Properties predicted by machine learning for materials that may not exist

Formula & Method & Remark & Work of adhesion W$_{ad}$ for rigid separation [J/m²] \\
\hline
largely disordered BeIr on amorphous ZrO2 with 7 O/nm² between them & ML-DFT (r2SCAN) & a learned potential made the glass & 3.73 \\
RhTa on amorphous Al2O3 with 4.5 O/nm² between them & ML-DFT (r2SCAN) & a learned potential made the glass & 2.67 \\
crystalline HfSrN2 on amorphous HfO2 with 7 O/nm² between them & ML-DFT (r2SCAN) & a learned potential made the glass & 3.07 \\
crystalline Ta$_{3}$LaN$_{4}$ gate electrode on a-Al$_{2}$O$_{3}$ & ML-DFT (r2SCAN) & a learned potential made the glass & 1.37 \\